# A fitted model's guesses for possibly hypothetical materials (not simulated directly)

Crystal, Symmetry, Theory, Hole mass [m_e]
La4Pb3VO12, No. 139, ML-r2SCAN+U, 4.6
Pb2TcBr8, No. 12, ML-r2SCAN+U+rVV10, 2.68
LuGa8V7O24, No. 164, ML-r2SCAN+U, 10.1
MnV2As2O12, No. 4, ML-r2SCAN+U, 14.8
La2PdSiO6, No. 62, ML-r2SCAN+rVV10, 4.1
Na2Li4Eu2S4O19, P21/m, ML-r2SCAN, 14.2
NaSeO4·Ba2O, No. 2, ML-r2SCAN, 6.8
Rb2LiSb, No. 63, ML-r2SCAN+rVV10, 3.4
Li2SrSe2, R-3m, ML-r2SCAN+rVV10, 0.90
K2MnRh2Se6, No. 12, ML-r2SCAN, 1.90
Cs2ZnSnTe3Se, No. 8, ML-HSE06 with spin–orbit coupling, 0.70
MnSe2O5, Pbcn, ML-r2SCAN+U, 2.83
C4H4F8S2, No. 31, ML-r2SCAN+rVV10, 5.4
C16H22V10O10, No. 2, ML-r2SCAN+rVV10, 13.3
Fr6HCl5, No. 12, ML-r2SCAN+rVV10, 16.2
CsAgTe3, No. 15, ML-r2SCAN+rVV10, 0.57